Approximate values from a learned model for materials that may not exist.

CaLaAgSe3 (P21/m) / ML-DFT (r2SCAN) / valence-band separation Ev1 − Ev2: 0.208 eV
ScUH3Br7 (P42/m) / ML-r²SCAN+rVV10 / predicted min. direct gap: 1.16 eV
orthorhombic Sc₃PdGe₃ (#44) / ML-DFT (r2SCAN) / longitudinal elastic wave velocity (vl): 5.46 km s⁻¹
trigonal Ti₄Nb₂SiP (#164) / ML-DFT (r2SCAN) / spectral width of the hyperbolic regime: 0.000 eV
Cu2NiSiS4 (Fmm2) / ML-DFT (r2SCAN) / vibrational Helmholtz energy A_vib at 298 K: 3 meV per atom
rhombohedral Na₄Zn₂SiC₃O₁₂ (#148) / ML-r²SCAN shifted to the HSE06 gap / Δn(λ → ∞): 0.082
triclinic C₁₉H₁₄NOAsS (#2) / ML-r²SCAN+rVV10 shifted to the HSE06 gap / Abbe no.: 14.7
tetragonal Ac₂MgO₂ (#139) / ML-DFT (r2SCAN) / elastic constant C44: 22.5 GPa
La3P14 (P21/c) / ML-DFT (r2SCAN) / pressure derivative of the band gap: -29 meV/GPa
tetragonal ScNbO₄ (#141) / ML-DFT (r2SCAN) / vibrational Helmholtz energy A_vib at 298 K: 42 meV per atom
orthorhombic YMoN₂ (#62) / ML-DFT (r2SCAN) / Young's modulus: 369 GPa
rhombohedral MnCoBiAsO₆ (#160) / ML-r²SCAN+U / Poisson coefficient: 0.317
TlCuTe (P-6m2) / ML-r²SCAN+rVV10 / R at the reflectance dip: 43.7 %
monoclinic Sr₂ZnO₃ (#15), for T = 300 K / ML-DFT (r2SCAN) / median lifetime of the phonons responsible for heat conduction: 5.3 ps
CoPd4Zn5 (P4/mmm) / ML-DFT (r2SCAN) / elastic constant C11: 212 GPa
Cs15Yb2Sc3F30 (R-3m) / ML-r²SCAN + spin-orbit coupling / r²SCAN energy gap with spin-orbit interaction: 1.33 eV